ML-DFT-r2SCAN predicts that F5ORbTe (space group P1, triclinic) has an estimated dE_g/d ln V of -0.06 eV.

ML-DFT-r2SCAN gives O5SSc2Sr3 (space group P4/mmm, tetragonal) an estimated dE_g/d ln V of -6.19 eV.